Machine-learning estimates, not calculations

| compound | functional | remark | work of separation [J m-2] |
|---|---|---|---|
| Sb(0001) bonded to B-terminated MgB₂(0001) | ML-estimated r2SCAN+rVV10 | this method has passed no lab check, and failed one on pairs that react | 1.4 |
| cubic TiCoSb(110) deposited on rhombohedral Ba₂BiSbO₆(112̄0) | ML-estimated r2SCAN+rVV10 | - | 2.1 |
| cubic BP(110) deposited on cubic Pr₂O₃(110) | ML-estimated r2SCAN+rVV10 | - | 1.2 |
| cubic InP(111)A deposited on cubic CuI(111)B | ML-estimated r2SCAN+rVV10 | - | 1 |
| cubic V₃Sn(110) deposited on cubic ZrRh₃(111) | ML-estimated r2SCAN+rVV10 | - | 5 |
| cubic V₃Sb(111) deposited on cubic Fe₃O₄(111) | ML-estimated r2SCAN+rVV10 | - | 3.3 |
| tetragonal TiH₂(101) deposited on hexagonal Zr(101̄0) | ML-estimated r2SCAN+rVV10 | - | 3 |
| trigonal Ta₂C(011̄1) deposited on tetragonal Mo₅Si₃(101) | ML-estimated r2SCAN+rVV10 | - | 4.7 |
| D8m V₅Si₃(100) deposited on cubic RbBr(100) | ML-estimated r2SCAN+rVV10 | this method failed a lab check: work of separation | 0.8 |
| MAX-phase V₂GaC(101̄0) deposited on orthorhombic Ba₂ZnBi₂(110) | ML-estimated r2SCAN+rVV10 | this method failed a lab check: work of separation | 0.8 |
| tetragonal TiAl₃(112) deposited on rhombohedral AgInO₂(112̄0) | ML-estimated r2SCAN+rVV10 | this method failed a lab check: work of separation | 2.4 |
| cubic HoTe(100) deposited on NaCl-type LaBi(100) | ML-estimated r2SCAN+rVV10 | - | 0.8 |
| rhombohedral Ba₃Nb₂O₈(011̄5) deposited on trigonal Te(101̄0) | ML-estimated r2SCAN+rVV10 | - | 0.3 |
| cubic MgAu(100) deposited on orthorhombic MgSiN₂(100) | ML-estimated r2SCAN+rVV10 | this method failed a lab check: work of separation | 1.8 |
| Cmcm Gd3NbO7(010) on P-3m1 Rb2PtC2(10-10) | ML-estimated r2SCAN+rVV10 | - | 0.7 |
| cubic HoTe(100) deposited on hexagonal Sr(101̄0) | ML-estimated r2SCAN+rVV10 | - | 0.9 |
| cubic ScS(100) deposited on monoclinic TaSb₂(101̄) | ML-estimated r2SCAN+rVV10 | - | 1.1 |
| hexagonal Zn(101̄0) deposited on bcc Ra(100) | ML-estimated r2SCAN+rVV10 | - | 1.1 |
| Pnma SrNbO3(010) on I-4 Cu2ZnSnSe4(100) | ML-estimated r2SCAN+rVV10 | this method failed a lab check: work of separation | 1.4 |
| NiAs-type RhTe(101̄1) deposited on orthorhombic MoP₂(111) | ML-estimated r2SCAN+rVV10 | - | 2.2 |
| B2 YAg(110) deposited on trigonal MgI₂(0001) | ML-estimated r2SCAN+rVV10 | this method failed a lab check: work of separation | 0.3 |
| hexagonal PtSb(101̄0) deposited on cubic GaAs(100) | ML-estimated r2SCAN+rVV10 | this method failed a lab check: work of separation | 1.2 |
| orthorhombic Ti₃B₄(001) deposited on AlB2-type YSi₂(101̄0) | ML-estimated r2SCAN+rVV10 | - | 3 |
| cubic Laves phase HfMo₂(110) deposited on cubic LiCl(100) | ML-estimated r2SCAN+rVV10 | this method failed a lab check: work of separation | 0.8 |
| hexagonal Tb(0001) deposited on α-V₃S(110) | ML-estimated r2SCAN+rVV10 | - | 3 |
| L12 ScRh₃(100) deposited on tetragonal NbP(001) | ML-estimated r2SCAN+rVV10 | - | 5 |
| rutile RuO₂(100) deposited on cubic MgAu(100) | ML-estimated r2SCAN+rVV10 | - | 2.8 |
| orthorhombic Ru₅Si₃(010) deposited on cubic CeO₂(110) | ML-estimated r2SCAN+rVV10 | this method failed a lab check: work of separation | 2.8 |
| cubic Fe(110) deposited on orthorhombic V₃B₄(110) | ML-estimated r2SCAN+rVV10 | - | 4.6 |
| orthorhombic TiGe₂(010) deposited on chalcopyrite CuAlTe₂(001) | ML-estimated r2SCAN+rVV10 | this method failed a lab check: work of separation | 1 |